Estimated by a model fitted to DFT

Formula  Theory  Remark  Work of separation [J/m^2]
Fm-3m ThP(100) on Amm2 BaTiO3(010)  ML-r2SCAN+rVV10  this method failed a lab check: work of separation  1.56
tetragonal WSi2(110) on cubic HfN(100)  ML-r2SCAN+rVV10  -  2.79